crystal	space group	system	functional	remark	result
Ag<sub>4</sub>Cu<sub>2</sub>Mn<sub>3</sub>Sb<sub>3</sub>O<sub>18</sub>	Cc	-	ML-r²SCAN	-	E<sub>f</sub> -1.26 eV/atom
lithium chromium fluoride Li<sub>2</sub>CrF<sub>4</sub>	C2/m	-	ML-r2SCAN+U and HSE06	-	ε(0) 6.17
Zn0.25Mg0.75S/GaAs0.625Sb0.375 on GaAs(001)	-	-	ML-HSE06 + SOC	this method failed a lab check	conduction band offset ΔE<sub>c</sub> (positive if lower in Zn<sub>0.25</sub>Mg<sub>0.75</sub>S) -0.31 eV
BaCa<sub>6</sub>O<sub>17</sub>P<sub>4</sub>	R-3m	-	ML-r²SCAN	-	high-frequency dielectric constant ε<sub>∞</sub> (r2SCAN) 2.90
barium lutetium sulfide BaLu<sub>2</sub>S<sub>4</sub>	Cmcm	native Ba interstitial (Ba<sub>i</sub>), optimal growth conditions for forming the defect	ML-r2SCAN+rVV10 with HSE06 band edges	further charges may be stable	formation energy with the Fermi level at midgap 2.34 eV
Sc2O2(SO4)	C2/c	-	ML-r2SCAN, with HSE06's ε∞	-	ε(0) 14.5
strontium yttrium fluoride Sr<sub>2</sub>YF<sub>7</sub>	P3m1	-	ML-r²SCAN	-	ε(0) 10.7
sodium zinc phosphide Na<sub>4</sub>ZnP<sub>2</sub>	R-3m	-	ML-r2SCAN+rVV10	-	hole effective mass m<sub>h</sub>* 1.56 m0
BaO (100) covered by ScAl<sub>3</sub>C<sub>3</sub> (10-10)	-	-	ML-r2SCAN+rVV10	this method failed a lab check	work of separation per unit area 1.13 J m-2
Ca2ScMn4Al3	P-4m2	-	ML-r²SCAN	-	predicted VBM–CBM gap 0.00 eV
Ga-Ni-Pt-Rh compound Ga<sub>10</sub>Ni<sub>5</sub>Pt<sub>3</sub>Rh<sub>2</sub>	P2<sub>1</sub>/c	(10-1) facet	ML-r2SCAN+rVV10	-	E<sub>vac</sub> − E<sub>F</sub> 4.77 eV
NdBO<sub>3</sub> (101) covered by TiS<sub>3</sub> (001)	-	-	ML-r2SCAN+rVV10	this method failed a lab check	work of separation per unit area 0.40 J m-2
vanadium silver mercury fluoride VAgHg<sub>2</sub>F<sub>8</sub>	I4/mmm	-	ML-r²SCAN	-	shear elastic modulus 13.4 GPa
film of crystalline Nb<sub>3</sub>Al on a-ZrO<sub>2</sub>	-	-	ML-r²SCAN	a learned potential made the glass	unrelaxed interfacial separation energy per unit area 3.10 J m-2
manganese gallium oxide Mn<sub>3</sub>GaO	Pm-3m	(210) facet	ML-GGA-PBEsol	-	surface energy σ 1.89 J m-2
a-La<sub>2</sub>O<sub>3</sub>-SiO<sub>2</sub>-Y<sub>2</sub>O<sub>3</sub> (38.7 mol% SiO<sub>2</sub> and 4.8 mol% Y<sub>2</sub>O<sub>3</sub>, balance La<sub>2</sub>O<sub>3</sub>)	-	-	ML-r²SCAN	a learned potential made the glass	per-atom formation energy -3.47 eV/atom
a-Te<sub>36</sub>Zr<sub>64</sub>	-	-	ML-r2SCAN+rVV10	a learned potential made the glass	energy of formation ΔE<sub>f</sub> -0.61 eV/atom
V<sub>3</sub>RbO<sub>7</sub>F<sub>2</sub>(11-2)	Pc	-	ML-r²SCAN	-	VBM depth below vacuum 7.73 eV
Pb<sub>3</sub>GaTl<sub>5</sub>Hf<sub>2</sub>S<sub>11</sub>(010)	Cmc2<sub>1</sub>	-	ML-r2SCAN+rVV10	-	surface energy σ 0.30 J m-2
La-Co-Al compound La<sub>3</sub>Co<sub>3</sub>Al	Cmcm	(010) facet	ML-r²SCAN	-	E<sub>vac</sub> − E<sub>F</sub> 2.24 eV
La2ZnNiS5	P4/ncc	-	ML-r2SCAN+rVV10	-	average lattice thermal conductivity κ<sub>L</sub> at 300 K without isotope scattering (Boltzmann transport equation, r2SCAN) 2.31 W/m·K
a-SiO<sub>2</sub>-SrO-Ta<sub>2</sub>O<sub>5</sub> (43.9 mol% SrO and 7 mol% Ta<sub>2</sub>O<sub>5</sub>, balance SiO<sub>2</sub>)	-	-	an ML model of a learned potential	-	mass per unit volume 4.11 g/cm3
Pt2MgGe	Pmmn	-	ML-HSE06	-	predicted VBM–CBM gap 0.00 eV
PtGa<sub>5</sub>SeS<sub>5</sub>	C2/c	-	ML-r2SCAN+rVV10	-	hole effective mass m<sub>h</sub>* 1.77 m0